HfW2/GaSb(110) metal-semiconductor junction | ML-r2SCAN meta-GGA | interfacial energy 0.8 J/m^2
MoAl5/GaP(110) metal-semiconductor junction | ML-r2SCAN meta-GGA | interfacial energy 1.1 J/m^2
AuGa/BP(110) metal-semiconductor junction | ML-r2SCAN meta-GGA | interfacial energy 1.6 J/m^2
Cr/AlSb(110) metal-semiconductor junction | ML-r2SCAN meta-GGA | interfacial energy 1.6 J/m^2
VSb2/6H-SiC(0001) metal-semiconductor junction | ML-r2SCAN meta-GGA | interfacial energy 1.6 J/m^2
PdTe2/AlGaN2(000-1) metal-semiconductor junction | ML-r2SCAN meta-GGA | interfacial energy 1.9 J/m^2
MgY/AlGaAs2(110) metal-semiconductor junction | ML-r2SCAN meta-GGA | interfacial energy -1.6 J/m^2
W/ZnSe(110) metal-semiconductor junction | ML-r2SCAN meta-GGA | interfacial energy 2.1 J/m^2
TaGe2/Ge(110) metal-semiconductor junction | ML-r2SCAN meta-GGA | interfacial energy 1.2 J/m^2
Ti3Au/GaAs(110) metal-semiconductor junction | ML-r2SCAN meta-GGA | interfacial energy 0.2 J/m^2
Hf2Ni on Cd2SeTe(110) | ML-r2SCAN meta-GGA | interfacial energy 0.1 J/m^2
PtIn2/SiGe(001) metal-semiconductor junction | ML-r2SCAN meta-GGA | interfacial energy 0.8 J/m^2